Rough figures, taken from calculations and perturbed at random.

As for a Be_Ga-Sn_Ga pair in wurtzite GaN (P6₃mc), the binding energy (positive if they attract) (Fermi level at the valence band's top) with approximate hybrid DFT (HSE06) comes out at about -0.2 eV.
This section concerns a bilayer with GaSe on top of GaGeTe (remark: this method failed a lab check: barrier for holes), whose hole barrier from the lower sheet into the upper in approximate r²SCAN+rVV10 with HSE06 band edges is about 0.7 eV.
Note on a-Ti₀.₅₀Si₀.₅₀/Si interface model 23 with Se_Si in plane 5 (site 1, 4 Si in the first shell): shift of the electron barrier with approximate r²SCAN (VASP, relaxed) is -0.6 eV.
According to approximate HSE06+SOC, the segregation energy from the bulk for a-Ti₀.₅₀Si₀.₅₀/Si interface model 14 with Se_Si in plane 3 (site 4, 4 Si in the first shell) equals about -1.88 eV.
As for a Ga_Hf-Y_Hf pair in HfO₄Zr (Pc, chemically ordered alloy) (remark: some electrons of Ga_Hf–Y_Hf(-4) may be the host's own; the host may rearrange around Ga_Hf–Y_Hf(-4)), the transition level above valence band (-2/-4) with approximate PBE0 comes out at 5.89 eV.
Using approximate hybrid DFT (HSE06), we find that the binding energy (positive if they attract) (between neutral defects) for a Hf_Y-Hᵢ pair in cubic O₃Y₂ (Ia-3) is 3.86 eV.
For the Σ9(114) copper grain boundary containing an interstitial oxygen impurity at position 1, the approximate DFT (r2SCAN) segregation energy per defect is about -0.3 eV.
If you need the hole barrier for orthorhombic ScSi(001) on hexagonal GaN(10-10) (remark: this method failed a lab check: a barrier's change between two metals on one substrate), approximate r²SCAN+rVV10 with HSE06 band edges gives 2.43 eV.
As for the In-for-Si substitution in layer 1 of a-Ti₀.₅₀Si₀.₅₀/Si interface sample 11 (site 1, NN: 3 Ti + 3 Si), the shift of the electron barrier with approximate r²SCAN (Ansatz, unrelaxed) comes out at 0.02 eV.
For the metastable transition level above valence band (-1/-2) for Y on Hf's site next to Y on Hf's site in HfZrO4 (Pc, an ordered alloy), the approximate hybrid DFT (HSE06) value is 0.86 eV.
Result for F on O's site next to N on O's site in hexagonal La2O3 (P-3m1) (remark: the host may rearrange around F_O–N_O(+6); F_O–N_O(+6) may not be converged; the host may rearrange around F_O–N_O(+5); F_O–N_O(+5) may not be converged), approximate hybrid DFT (HSE06) level, transition level below conduction band (+6/+5): about 4.3 eV.
At the approximate hybrid DFT (HSE06) level, the segregation energy (from the interior of In0.5Ga0.5As) for Al substituting for Ga or In at the In₀.₅Ga₀.₅As/InP(001) interface (areal density 1.43 × 10¹⁴ cm⁻²) is about -0.12 eV.
The value we adopt for the approximate hybrid DFT (HSE06) metastable transition level below conduction band (+4/+3) of a C_O-La_Al pair in sapphire (Al₂O₃) (remark: C_O–La_Al(+4) may not be converged; the host may rearrange around C_O–La_Al(+4)) is 6.0 eV.
The approximate r²SCAN (Ansatz, on VASP's structure) functional places the shift of the electron barrier for Se for Ge in the film (site 2, with 2 Ni and 3 Ge as neighbours) at a contact of amorphous Ni0.50Ge0.50 on Ge, sample 3 at about -0.22 eV.
Result for orthorhombic CdP₂(100) deposited on scheelite-type CaZnF₄(001), approximate r²SCAN+rVV10 with HSE06 band edges level, valence offset (film less substrate): about 5.95 eV.
